Neural-network predictions for real and hypothetical materials (not simulated directly)

crystal	space group	theory	universal elastic anisotropy index
AgPt7Ta8Ti7	Amm2, No. 38	ML-r2SCAN	0.239